Read every value below as a machine-learned estimate of what the stated method would give, not as a calculation or measurement. Some random noise has been added.

For a defect pair in polar orthorhombic HfO2 with the Cd_Hf substitutional defect next to a vacancy on the Hf sublattice, the complex binding energy (sum of the two neutral formation energies minus that of the neutral pair) at the estimated HSE06 level of theory is 0.4 eV.
The predicted pair stabilization energy (energy saved by combining two neutral defects into a neutral complex) for one S atom in place of a host O atom paired with the Se-on-O substitution at nearest-neighbour distance in Sc2O3 (Ia-3), using estimated HSE06, is about 0.0 eV.
The value we adopt for the estimated HSE06 binding energy (energy released when two neutral defects form a neutral pair) of the Y-on-Hf substitution with interstitial Sc as its nearest neighbour in HfO2 (Pca21) is 5.8 eV.
Entry for Mo at a site normally held by Ti adjacent to H substituting for O in rutile TiO2: estimated HSE06 defect-pair binding energy (all species neutral, positive for attraction) = -0.2 eV.
For a single Zr atom replacing Mo immediately neighbouring the Pd interstitial in MoS2 (P63/mmc) (remark: all defects neutral), we find the estimated HSE06 binding energy to be 1.77 eV.
The estimated HSE06 result for the neutral-pair binding energy of substitutional Te on the C site with Zr substituting for Si as its nearest neighbour in SiC (F-43m) is 0.6 eV.
In this work, the binding energy (cost of moving the two defects far apart, all species neutral) for an extra Ag atom between lattice sites immediately neighbouring a single Nb interstitial in bulk 2H-WSe2 at the estimated HSE06 level is 2.1 eV.
Property: defect binding energy (pair and separate parts all uncharged, positive means bound); system: an extra vanadium atom between lattice sites captured by a vacant S site in WS2 (P63/mmc); estimated HSE06 value: 2.16 eV.
With exchange and correlation described by estimated HSE06, the pairwise binding energy for the nearest-neighbour configuration of the B_In substitutional defect and a single C atom replacing O in In2O3 (Ia-3) (remark: all defects neutral) is 0.9 eV.
For zinc-blende AlAs containing Sc on the Al sublattice and interstitial Au as nearest neighbours, we find the estimated HSE06 binding energy (separated minus paired, all defects neutral) to be about 0.6 eV.
We consider the As-on-Si substitution directly beside an empty Si lattice site in zircon, ZrSiO4, for which the estimated HSE06 binding energy (drop in energy from two distant neutral defects to one neutral pair) is 4.6 eV.
For O occupying one C site and Nb at an interstitial site in adjacent positions in the 4H-SiC lattice, estimated HSE06 gives the binding energy (separated minus paired, all defects neutral) as 2.7 eV.
Turning to a defect pair in monoclinic ZrO2 with an extra Ag atom between lattice sites next to the Sc interstitial, the estimated HSE06 binding energy (energy released when two neutral defects form a neutral pair) amounts to -0.2 eV.
